These calculated values have been blurred a little, so none is exact

diamond cubic Si, complex of Ge in place of one Si atom and interstitial C / approximate HSE06 / (0/-1) level measured from the valence band maximum 1.04 eV
HfZrO4 (Pc), Y on Zr's site next to interstitial H, an ordered alloy / approximate HSE06 / ε(+1/0) above the valence band maximum 0.89 eV